Compound	Functional	Remark	low-frequency dielectric constant
melt-quenched amorphous Sb39Sn13Se48	ML-r²SCAN	a learned potential made the glass	35.8
melt-quenched amorphous 37.9Al2O3-62.1HfO2 (mol%)	ML-r²SCAN	a learned potential made the glass	13.4
amorphous Si68Mo28Hf4 oxide	ML-r²SCAN	a learned potential made the glass	5.67
melt-quenched amorphous 37Ga2O3-63CaO (mol%)	ML-r²SCAN	a learned potential made the glass	12.0
amorphous Zn72Ge22In6 oxide	ML-r²SCAN	a learned potential made the glass	11.8
amorphous In51Al33Zr16 oxide	ML-r²SCAN	a learned potential made the glass	14.9
melt-quenched amorphous 54.1TiO2-25.8Ta2O5-20.1HfO2 (mol%)	ML-r²SCAN	a learned potential made the glass	22.4
amorphous Hf53Co41W6 oxide	ML-r²SCAN	a learned potential made the glass	17.3
melt-quenched amorphous Si49K7Se44	ML-r²SCAN	a learned potential made the glass	8.8
melt-quenched amorphous Sb23Ge13Se64	ML-r²SCAN	a learned potential made the glass	15.8
melt-quenched amorphous Te35Sn23S42	ML-r²SCAN	a learned potential made the glass	22.8
melt-quenched amorphous 65.3ZnO-29.5SiO2-5.3Ga2O3 (mol%)	ML-r²SCAN	a learned potential made the glass	9.5